Surrogate-model predictions

ML-estimated r2SCAN+rVV10 predicts that the Pt(111) (Fm-3m)/Ca3BiN(110) (Pm-3m) interface (remark: this method failed a lab check: work of separation) has an interface separation energy of 1.78 J m-2.
ML-estimated r2SCAN+rVV10 gives the OsSi(100) (P2_13)/Si(111) (Fd-3m) interface an interface separation energy of 3.68 J m-2.